Estimated by a model fitted to DFT

Task: estimate the surrogate r2SCAN+rVV10 result for FeNi3(100) (Pm-3m)/Sc2O2S(0001) (P63/mmc) (remark: this method failed a lab check: work of separation).
Answer: interface separation energy 1.69 J/m²

Q: What does surrogate r2SCAN+rVV10 give for BaNbO3(100) (Pm-3m)/CsPbBr3(010) (Pnma) (remark: this method failed a lab check: work of separation)?
A: The interface separation energy is 1.11 J/m².

Q: What does surrogate r2SCAN+rVV10 give for Ni2B(101) (I4/mcm)/V2C(010) (Pbcn)?
A: The interface separation energy is 4.8 J/m².

Task: estimate the surrogate r2SCAN+rVV10 result for Ag(111) (Fm-3m)/NiF2(100) (P42/mnm) (remark: this method failed a lab check: work of separation).
Answer: interface separation energy 0.55 J/m²